compound & theory & remark & Young's modulus [GPa] \\
\hline
a-Mg$_{0.62}$Y$_{0.29}$Li$_{0.09}$O$_{1.1}$ & ML-r2SCAN+rVV10 & a learned potential made the glass & 113 \\
a-HfAlSiSrO$_{x}$N$_{y}$ (Hf:Al:Si:Sr = 35:28:26:11, O:N = 92:8) & ML-r2SCAN+rVV10 & a learned potential made the glass & 112 \\